Estimated by a model fitted to DFT

compound	case	theory	neutral binding energy [eV]
4H-SiC	cobalt interstitial next to a K_i interstitial	ML-HSE06	0.94